# Machine-learning estimates for materials that may not exist

[ML-r²SCAN] Ta0.38Si0.37Y0.25O1.914N0.101 glass (remark: a learned potential made the glass): predicted gap with tail states = 3.59 eV
[ML-r2SCAN+D3] amorphous As54S37Te9 (remark: a learned potential made the glass): predicted gap without tail states = 1.59 eV
[ML-HSE06] SiO1.714N0.19 glass (remark: a learned potential made the glass): predicted gap with tail states = 5.26 eV
[ML-HSE06] amorphous Al57La23As20 oxide (remark: a learned potential made the glass): predicted gap with tail states = 5.19 eV
[ML-r²SCAN] 73.4SiO2-18.3Al2O3-8.3TiO2 glass (mol%) (remark: a learned potential made the glass): predicted gap with tail states = 3.28 eV
[ML-HSE06] amorphous germanium titanium oxynitride (Ti/(Ge+Ti) = 0.04, N/(N+O) = 0.29) (remark: a learned potential made the glass): predicted gap with tail states = 3.37 eV
[ML-HSE06] 37.4Ta2O5-15.3Sc2O3-24.4TiO2-22.9TeO2 glass (mol%) (remark: a learned potential made the glass): predicted gap with tail states = 4.19 eV
[ML-r²SCAN] 55.4SrO-20.5Al2O3-24.1SiO2 glass (mol%) (remark: a learned potential made the glass): predicted gap with tail states = 3.94 eV
[ML-r²SCAN] amorphous Ge75Y25 oxide (remark: a learned potential made the glass): predicted gap with tail states = 3.71 eV
[ML-HSE06] As28Ge13Ga4Te55 glass (remark: a learned potential made the glass): predicted gap without tail states = 1.37 eV
[ML-HSE06] La0.51Si0.49O1.205N0.36 glass (remark: a learned potential made the glass): predicted gap with tail states = 4.36 eV
[ML-HSE06] Al0.65Ge0.35O1.413N0.175 glass (remark: a learned potential made the glass): predicted gap with tail states = 4.17 eV